Surrogate-model predictions

CuAu-type In0.5Ga0.5As, rhenium at the indium position paired with an arsenic vacancy defect, an ordered alloy / ML-estimated HSE06 / E_bind for Re_In (q = 0) + Vac_As (q = +1) + e⁻ → (Re_In-Vac_As) (q = 0) (energy cost of separating the pair) 0.34 eV
GaAs, sulfur at the arsenic position paired with zirconium at the gallium position / ML-HSE06 / E_bind for S_As (q = +1) + Zr_Ga (q = +1) → (S_As-Zr_Ga) (q = +2) (energy cost of separating the pair) -0.3 eV
InGaZnO4 (P2/m), Na on Zn's site next to a vacancy of Ga, an ordered alloy / ML-HSE06 (remark: shallow levels aren't counted) / trap level Et − Ev (+/0) 0.57 eV
hexagonal La2O3, titanium at the lanthanum position paired with yttrium at the lanthanum position / ML-HSE06 / E_bind for Ti_La (q = 0) + Y_La (q = 0) → (Ti_La-Y_La) (q = 0) (energy cost of separating the pair) 0.1 eV
CdTe, calcium at the cadmium position paired with hafnium at the cadmium position / ML-estimated HSE06 (remark: shallow levels aren't counted) / trap level Et − Ev (2+/0) 1.5 eV
zinc-blende Si0.5Ge0.5, carbon interstitial paired with a copper interstitial, an ordered alloy / ML-HSE06 / E_bind for neutral defects (energy cost of separating the pair) 1.34 eV
theta-Al2O3 (#12), tin at the aluminum position paired with an aluminum vacancy defect / surrogate HSE06 / E_bind for Sn_Al (q = +1) + Vac_Al (q = -1) → (Sn_Al-Vac_Al) (q = 0) (energy cost of separating the pair) 0.67 eV
monoclinic ZrO2 (#14), zirconium vacancy defect paired with a fluorine interstitial / ML-estimated HSE06 / E_bind for Vac_Zr (q = -4) + F_i (q = -1) → (Vac_Zr-F_i) (q = -5) (energy cost of separating the pair) 0.09 eV
monoclinic HfO2 (P21/c), F on O's site next to interstitial Cu / ML-estimated HSE06 / E_bind for F_O (q = -1) + Cu_i (q = -1) → (F_O-Cu_i) (q = -2) (energy cost of separating the pair) 1.06 eV
anatase TiO2, barium at the titanium position paired with a copper interstitial / estimated HSE06 / E_bind for Ba_Ti (q = +1) + Cu_i (q = +2) → (Ba_Ti-Cu_i) (q = +3) (energy cost of separating the pair) -0.12 eV
α-quartz SiO2, arsenic at the silicon position paired with zinc at the silicon position / ML-estimated HSE06 / E_bind for As_Si (q = +1) + Zn_Si (q = -1) → (As_Si-Zn_Si) (q = 0) (energy cost of separating the pair) 1.55 eV
ordered Hf0.5Zr0.5O2 (#7), silicon at the oxygen position paired with an iron interstitial, an ordered alloy / surrogate HSE06 / E_bind for Si_O (q = +6) + Fe_i (q = +2) → (Si_O-Fe_i) (q = +8) (energy cost of separating the pair) -0.89 eV